Surrogate-model predictions (not first-principles results).

When ZrZn3S5 (Pmma) is calculated with ML-r2SCAN, the hole effective mass m_h* is 0.80 mₑ.
We ran ML-r²SCAN+rVV10 with HSE06 band edges on the Sr(111)/Sr-terminated SrHfO3(010) interface and found that its electron barrier height is 1.15 eV.
When a crystalline Ta3TiN4 electrode on a-ZrO2, interfacial oxygen 4.5 nm⁻² is calculated with ML-r2SCAN (remark: a learned potential made the glass), the unrelaxed work of separation is 4.87 J/m².
We ran ML-r2SCAN on CuRePt4 (P-1) and found that its Drude plasma frequency is 3.64 eV.
When monolayer MoSSe (S side down) on Ti3C2Cl2 is calculated with ML-r²SCAN+rVV10 with HSE06 band edges (remark: this method failed a lab check), the electron barrier height is 0.31 eV.
We ran ML-r2SCAN on Ba3LaIrO6 (P-1) and found that its electronic contribution to the dielectric constant from r2SCAN is 4.85.
When the (102) surface of Hg2CdZn2Mg3Te8 (P-4) is calculated with ML-r²SCAN+rVV10, the surface energy per unit area is 0.40 J/m².
We ran ML-r²SCAN, quasi-harmonic to first order on Ni5Sb2Te5P3 (Pmma) and found that its r²SCAN orientation-averaged coefficient of linear thermal expansion at 300 K is 12.9 ppm/°C.
When P63/mmc Zr(10-10) on F-43m CdS(100) is calculated with ML-r²SCAN+rVV10 (remark: this method failed a lab check), the interfacial work of separation is 3.22 J/m².
We ran ML-r2SCAN on the (011) surface plane of GaBiYSbO7 (Imma) and found that its valence band maximum below the vacuum level is 5.90 eV.
We ran ML-r2SCAN on a crystalline HfN electrode on a-SiO2 (remark: a learned potential made the glass; this method failed a lab check) and found that its gate electrode EWF is 4.72 eV.
When a-Te-Ge-S (34 at.% Ge and 26 at.% S, balance Te) is calculated with ML-r²SCAN+rVV10 (remark: a learned potential made the glass), the density is 4.53 g/cm³.
When the dilute limit of Ge doping in Mo (Im-3m) is calculated with ML-r2SCAN, the solution energy referenced to the solute's elemental chemical potential is -0.04 eV.
When Sn/O-terminated diamond(111) is calculated with ML-r2SCAN, the interfacial energy is -2.42 J/m².
When a neutral N monovacancy in Mo3Al2N6 (P6_322) (nitrogen chemical potential at its upper limit) is calculated with ML-r2SCAN, the formation energy is 3.23 eV.
We ran ML-r2SCAN on WAg8Cu3Fe6 (I-43d) and found that its estimated bandgap energy is 0.00 eV.
When the (40-1) surface plane of PuRb2S3 (C2/m) is calculated with ML-r²SCAN+rVV10, the valence band maximum below the vacuum level is 4.09 eV.
When SnLa8 (I4/mmm) is calculated with ML-r2SCAN, the bulk modulus B is 29.6 GPa.
When tetragonal BaAu2O4(101)/cubic InAs(100) is calculated with ML-r²SCAN+rVV10 (remark: this method failed a lab check), the interfacial work of separation is 2.01 J/m².
We ran ML-r2SCAN on the (100) surface of Sc2ZnAl2 (C2/m) and found that its workfunction is 3.41 eV.
When ordered MgSe0.5Te0.5 (P-4m2) (temperature: 300) is calculated with ML-r²SCAN+rVV10, the Tr(κ_L)/3 of the isotopically pure material at 300 K (BTE, r2SCAN functional) is 14.0 W/m-K.
We ran ML-r2SCAN on a neutral N vacancy in Ti6AsN4 (Cmcm) (N-rich) and found that its formation energy is 3.24 eV.
We ran ML-r2SCAN on Ag3In/c-BN(110) and found that its interfacial energy is 3.55 J/m².
We ran ML-r²SCAN+U on BiYO (P4/nmm) and found that its E_form is -2.42 eV atom⁻¹.